Machine-learning estimates, not calculations

At the estimated r²SCAN+rVV10 level, the Os (0001)/MoO2 (010) interface (remark: this method has passed no lab check, and failed one on pairs that react) shows a separation work of 2.1 J/m^2.
According to estimated r²SCAN+rVV10, the Ir (001)/SnO2 (101) interface (remark: this method failed a lab check: a work of adhesion's change between two substrates) has a separation work of 2.35 J/m^2.